Formula  Space group  System  Method  Remark  Result
VPt on Ge(111)  -  -  ML-r2SCAN  -  specific interface energy γi 0.65 J m-2
trigonal CaMnS₂  P3̄m1, No. 164  -  ML-r2SCAN  -  effective hole mass 1.32 mₑ
orthorhombic TiTa₃C₄  Pmm2, No. 25  (110) face  ML-r2SCAN  -  specific surface energy 2.53 J m-2
hexagonal Mn₃Zn  P6₃/mmc, No. 194  -  ML-r2SCAN  without LO-TO splitting  top zone-centre optical mode 244 1/cm
KLi3Be4Si4Ag4S16  P21/c  -  ML-G0W0 with spin-orbit coupling  -  predicted energy gap 4.33 eV
rhombohedral Sc₄NiPdCu₂  R3̄m, No. 166  -  ML-r2SCAN  -  Drude plasma energy ħΩ_p 5.17 eV
tetragonal ZnF₂ (100)/trigonal La₂O₂S (0001) heterointerface  -  -  ML-r2SCAN+rVV10 with HSE06 band edges  -  barrier height for holes going from the film to the substrate -2.85 eV
tetragonal Y₂NbTi₄Ge₃  P4̄m2, No. 115  -  ML-r2SCAN  -  Drude plasma energy ħΩ_p 2.17 eV
crystalline PtTa electrode on amorphous SiO₂  -  -  ML-r2SCAN  a learned potential made the glass; this method failed a lab check  Φm,eff 4.45 eV
orthorhombic Tb₃Hf₂Ga₆Ru₆Au₃  Cmcm, No. 63  -  ML-r2SCAN  4f levels left out  predicted energy gap 0.00 eV
InAs/Al₀.₆₂₅Ga₀.₃₇₅As₀.₉₃₇₅P₀.₀₆₂₅ interface on a (001) GaAs substrate  -  -  ML-HSE06 with spin–orbit coupling  this method failed a lab check  barrier height for holes going from the first layer to the second layer 0.70 eV
K2TiTeO6  Fm-3m  neutral Ti vacancy, Ti-rich  ML-r2SCAN  -  formation energy E_f 14.94 eV